Surrogate-model predictions

Compound  Method  Remark  W_sep [J/m2]
MgAl2O4 (001)–Ba (110) interface  ML-r²SCAN+rVV10  this method failed a lab check: a work of adhesion's change between two substrates  0.5